Machine-learning estimates, not calculations

According to surrogate r2SCAN+rVV10, Sr (111) deposited on rock salt-structured HfN (001) (remark: this method has passed no lab check, and failed one on pairs that react) has an interface separation energy of 1.05 J/m^2.

According to surrogate r2SCAN+rVV10, Fm-3m LaH2(111) on Fm-3m ZrC(100) has a work of separation per unit area of 1.8 J/m^2.

According to surrogate r2SCAN+rVV10, a Cd (0001)/W₂C (111) junction has a work of separation per unit area of 2.53 J/m^2.

According to surrogate r2SCAN+rVV10, a ScNi₂ (111)/Ta₄AlC₃ (0001) junction has a work of separation per unit area of 4.88 J/m^2.

At the surrogate r2SCAN+rVV10 level, CuAu (101) deposited on rhombohedral perovskite-structured LaAlO₃ (112̄0) (remark: this method failed a lab check: a work of adhesion's change between two substrates) shows an interface separation energy of 1.16 J/m^2.

According to surrogate r2SCAN+rVV10, Pnma LaFeO3(100) on P63/m Si3N4(10-10) has a work of separation per unit area of 2.83 J/m^2.

According to surrogate r2SCAN+rVV10, Zr (0001) deposited on Fe2P-structured Pd₂Si (0001) (remark: this method has passed no lab check, and failed one on pairs that react) has an interface separation energy of 3.8 J/m^2.

According to surrogate r2SCAN+rVV10, an YCu₅ (101̄0)/In (101) junction has a work of separation per unit area of 2.09 J/m^2.

At the surrogate r2SCAN+rVV10 level, a CaP (101̄0)/Mg₂Ge (110) junction shows a work of separation per unit area of 1.37 J/m^2.

At the surrogate r2SCAN+rVV10 level, a W₂B (211)/BaAg₅ (101̄0) junction shows a work of separation per unit area of 2.36 J/m^2.

At the surrogate r2SCAN+rVV10 level, a NiMnSb (111)/Sb₂Te (0001) junction shows a work of separation per unit area of 1.66 J/m^2.

According to surrogate r2SCAN+rVV10, an YSi (001)/Co₂B (110) junction has a work of separation per unit area of 3.46 J/m^2.

At the surrogate r2SCAN+rVV10 level, a TiSe₂ (0001)/Mo₃Si (111) junction shows a work of separation per unit area of 2.09 J/m^2.

According to surrogate r2SCAN+rVV10, Im-3m K(100) on Cmcm Sr3Sn2O7(100) (remark: this method failed a lab check: work of separation) has a work of separation per unit area of 0.3 J/m^2.

According to surrogate r2SCAN+rVV10, a TaS₂ (0001)/hexagonal C (0001) junction has a work of separation per unit area of 0.39 J/m^2.

According to surrogate r2SCAN+rVV10, a TiGa₃ (001)/TiRe (100) junction has a work of separation per unit area of 4.65 J/m^2.